Surrogate-model predictions

Compound, Theory, Remark, Work of separation [J/m2]
GeS (001) on BaF2 (110), surrogate r2SCAN+rVV10, -, 0.21
Ba(110) on LiAlO2(100) (γ-LiAlO2 structure), surrogate r2SCAN+rVV10, this method failed a lab check: a work of adhesion's change between two substrates, 0.35
La10Si8O3 (10-10) on Si2N2O (100), surrogate r2SCAN+rVV10, this method failed a lab check: work of separation, 2.93
β-Co (100) on ScRh3 (110), surrogate r2SCAN+rVV10, -, 3.83